Neural-network predictions for possibly hypothetical materials (not simulated directly)

Task: estimate the ML-DFT-r2SCAN result for Ni<sub>2</sub>MnCa (space group No. 225).
Answer: cell volume per atom 15.5 Å3/atom

Q: What does ML-DFT-r2SCAN give for a neutral O vacancy defect (VO) in Gd<sub>5</sub>In<sub>3</sub>O (space group No. 140)?
A: The net magnetic moment of the vacancy supercell relative to the pristine supercell is 0.100 μB.

Task: estimate the ML-DFT-r2SCAN result for Ag2HgSiSe2S2 (space group C2).
Answer: vibrational Helmholtz energy A<sub>vib</sub> at 50 K 29.2 meV atom⁻¹

Q: What does ML-DFT-r2SCAN give for CsRb3InHf2ZrSbO12 (space group P1)?
A: The m<sub>h</sub>* (DOS) is 7.6 m₀.

Task: estimate the ML-r²SCAN+U shifted to the HSE06 gap result for VAs<sub>4</sub>O<sub>12</sub> (space group No. 60).
Answer: direct optical absorption onset E<sub>onset</sub> at 1 μm⁻¹ 3.62 eV

Task: estimate the ML-DFT-r2SCAN result for Ag<sub>8</sub>VGe<sub>2</sub> (space group No. 12).
Answer: imaginary part of the dielectric constant due to interband transitions at 2 eV 21.7

Task: estimate the ML-r²SCAN shifted to the HSE06 gap result for PbSn<sub>3</sub>O<sub>8</sub> (space group No. 121).
Answer: direct optical absorption onset E<sub>onset</sub> at 1 μm⁻¹ 2.45 eV

Q: What does ML-DFT-r2SCAN give for Zr<sub>3</sub>Ir<sub>2</sub>AuAl<sub>3</sub> (space group No. 189)?
A: The density of states at the Fermi level with spin-orbit coupling is 0.250 per eV per atom.

Q: What does ML-DFT-r2SCAN give for Sr2Ag4InGe3 (space group P-4m2)?
A: The volume-normalised absorption cross-section of a small spherical particle in water over 400–700 nm is 28.6 μm²/μm³.

Task: estimate the ML-r²SCAN+rVV10 shifted to the HSE06 gap result for C<sub>10</sub>H<sub>8</sub>CuN<sub>6</sub>O<sub>4</sub>S<sub>2</sub> (space group No. 4).
Answer: refractive index at a wavelength of 589 nm 1.86

Q: What does ML-optB86b-vdW give for Ta<sub>3</sub>Re<sub>4</sub>SiRh<sub>2</sub> (space group No. 194)?
A: The total magnetic moment per atom is 0.000 Bohr magnetons per atom.

Q: What does ML-r²SCAN+rVV10 give for Au(111)/Sc-terminated ScB<sub>2</sub>(0001) (remark: this method failed a lab check)?
A: The work of adhesion (capped at twice the metal surface energy) is 2.55 J m⁻².

Task: estimate the ML-r²SCAN+U result for PaTi12FeO25 (space group Pca21).
Answer: first moment of the normalized phonon density of states 372 1/cm

Task: estimate the ML-DFT-HSE06 result for SrLaO(OH)Se (space group No. 2).
Answer: predicted band gap with SOC 3.56 eV

Q: What does ML-DFT-r2SCAN give for Ca<sub>3</sub>Pd<sub>4</sub>Ga<sub>2</sub> (space group No. 12)?
A: The imaginary part of the dielectric constant due to interband transitions at 1.25 eV is 15.9.

Task: estimate the ML-DFT-r2SCAN result for Lu<sub>2</sub>Mg<sub>3</sub>O<sub>6</sub> (space group No. 139).
Answer: vibrational Helmholtz energy A<sub>vib</sub> at 200 K 53.9 meV atom⁻¹